Estimates for ideal, clean interfaces

We ran ML-predicted r2SCAN+rVV10 on the bcc Nb(110)/cubic Li₃Sb(111) interface (remark: this method failed a lab check: work of separation) and found that its work of separation W_sep is 1.2 J m⁻².
When the hexagonal ZrB₂(101̄1)/cubic PbS(100) interface is calculated with ML-predicted r2SCAN+rVV10 (remark: this method failed a lab check: work of separation), the work of separation W_sep is 1.8 J m⁻².
We ran ML-predicted r2SCAN+rVV10 on the hexagonal Re(0001)/cubic Li₂AgSb(110) interface (remark: this method failed a lab check: work of separation) and found that its work of separation W_sep is 2.2 J m⁻².
When the hexagonal VB₂(101̄1)/cubic PtSn₂(111) interface is calculated with ML-predicted r2SCAN+rVV10, the work of separation W_sep is 1.5 J m⁻².
We ran ML-predicted r2SCAN+rVV10 on the hexagonal Ru(101̄0)/monoclinic HfO₂(111̄) interface (remark: this method failed a lab check: work of separation) and found that its work of separation W_sep is 1.7 J m⁻².
When the hexagonal Re(101̄0)/tetragonal Mo₂B(211) interface is calculated with ML-predicted r2SCAN+rVV10, the work of separation W_sep is 5.4 J m⁻².
We ran ML-predicted r2SCAN+rVV10 on the cubic ScS(100)/cubic ScPt(110) interface and found that its work of separation W_sep is 1.3 J m⁻².
When ZnF₂(110) (rutile type) with a Ce(111) overlayer is calculated with ML-predicted r2SCAN+rVV10 (remark: this method failed a lab check: a work of adhesion's change between two substrates), the work of separation W_sep is 1.6 J m⁻².
We ran ML-predicted r2SCAN+rVV10 on the hexagonal LiPd(101̄1)/cubic RuAl(100) interface and found that its work of separation W_sep is 3.3 J m⁻².
We ran ML-predicted r2SCAN+rVV10 on the cubic Bi₂Sn₂O₇(110)/antiperovskite K₃AuO(110) interface and found that its work of separation W_sep is 0.9 J m⁻².
When the cubic HoTe(100)/cubic KCl(110) interface is calculated with ML-predicted r2SCAN+rVV10 (remark: this method failed a lab check: work of separation), the work of separation W_sep is 0.3 J m⁻².
We ran ML-predicted r2SCAN+rVV10 on the bcc W(110)/chalcopyrite CaGeN₂(100) interface (remark: this method failed a lab check: work of separation) and found that its work of separation W_sep is 4.2 J m⁻².